Machine-learning estimates, not calculations

Within estimated r²SCAN, diffusion of the Sr(Si)-V(Si) complex in 3C-SiC (2- charge state) is found to have a migration barrier of 4.31 eV. Within surrogate HSE06, the Li–B complex (Li(i)–B(C)) in cubic diamond (C) is found to have a binding energy of the complex for (B(C)–Li(i))^0 formed from B(C)^-1 + Li(i)^+1 (positive if bound) of 1.53 eV.